Ga0.008Al0.792Co6.32W0.88 (ML-estimated shear modulus: 123 GPa)
CdAgPS4 (ML-estimated Debye temperature θ_D: 255 K)
CsNa2H4Cl3Se2 (C2/c) (ML-estimated volume per atom V₀: 23 Å^3)
NiSrSn [F-43m] (ML-estimated Young's modulus: 53 GPa)
GdTa2Si2 (I4/mmm) (ML-estimated Debye temperature θ_D: 281 K)
HoFe2Si2 (I4/mmm) (ML-estimated lattice parameter a: 4.173 Å)
CaGa2Si2O8 (ML-estimated melting temperature T_m: 1625 K)
TlRh2F7 (ML-estimated fundamental gap: 2.61 electronvolts)